Estimated by a model fitted to DFT

wurtzite ZnO (space group P63mc), nearest-neighbor pair of interstitial Cu and As replacing an O atom by ML-HSE06 -> energy lowering upon pairing, As_O(+1) + Cu_i(+1) → As_O–Cu_i(+2) 0.44 eV
alpha-Al2O3, Sc_Al substitution next to silicon in place of one aluminum atom by surrogate HSE06 -> pair binding energy (Sc_Al(0) + Si_Al(-1) → Sc_Al–Si_Al(-1)) 1.05 eV
litharge-type SnO, Al occupying one Sn site immediately neighbouring Hf on the Sn sublattice by ML-HSE06 -> charge-conserving binding energy for Al_Sn(-1) + Hf_Sn(0) → Al_Sn–Hf_Sn(-1) 0.06 eV
2H-AlN, As_N-Nb_Al complex by estimated HSE06 -> binding energy (positive if they attract) (As_N(0) + Nb_Al(+1) → As_N–Nb_Al(+1)) 0.65 eV
alpha-quartz SiO2 (space group P3221), nearest-neighbour pair of an empty O lattice site and an interstitial Fe atom by ML-HSE06 -> equilibrium binding energy at the valence band's top -2.51 eV
monoclinic HfO2, complex of beryllium substituting for hafnium and an I_O substitution by ML-HSE06 -> binding energy (attraction positive) for Be_Hf(-2) + I_O(-1) → Be_Hf–I_O(-3) 1.65 eV
cuprite Cu2O, nearest-neighbour configuration of substitutional Ba on the Cu site and substitutional Re on the Cu site by estimated HSE06 -> charge-neutral pair binding energy 0.16 eV
germanium, Si_Ge-Fe_i complex by ML-estimated HSE06 -> fixed-charge binding energy for Si_Ge(0) + Fe_i(+1) → Si_Ge–Fe_i(+1) 0.07 eV